Estimated by a model fitted to DFT

P4/mbm RbAlF4(001) covered by I-42m Cu2ZnGeS4(001) by estimated r²SCAN+rVV10 → work of interfacial separation 0.2 J/m²
P6/mmm TaB2(10-12) covered by P6/mmm TiB2(10-12) by estimated r²SCAN+rVV10 → work of interfacial separation 7.2 J/m²
Sr(001) on B-ended VB2(0001) (aluminium diboride structure) by estimated r²SCAN+rVV10 (remark: this method has passed no lab check, and failed one on pairs that react) → work of separation (WoS) 2.6 J/m²
Cmcm Gd3NbO7(100) covered by F-43m HoNiSb(110) by estimated r²SCAN+rVV10 → work of interfacial separation 1.6 J/m²
Fm-3m NdSe(100) covered by Fm-3m TiN(100) by estimated r²SCAN+rVV10 → work of interfacial separation 1.2 J/m²
Fm-3m NbC(100) on P-4m2 Si3Ge(110) [diamond structure (100)] by estimated r²SCAN+rVV10 (remark: this method failed a lab check: work of separation) → work of interfacial separation 1.4 J/m²
P63/mmc Hf(0001) covered by R3m NiS(11-20) by estimated r²SCAN+rVV10 → work of interfacial separation 3.9 J/m²
P-3m1 MgCl2(0001) covered by P-6m2 GaSe(0001) by estimated r²SCAN+rVV10 → work of interfacial separation 0.2 J/m²